ML estimates for real and hypothetical materials.

With ML-r2SCAN+rVV10 and r2SCAN, we obtain for GaPSe₃S [P1, triclinic] a maximum longitudinal piezoelectric voltage coefficient g33* of 31 mV m/N. Calculations on Zn3Se2S [Cc] with ML-r2SCAN+rVV10 and r2SCAN yield a maximum longitudinal piezoelectric voltage coefficient g33* of 6 mV m/N.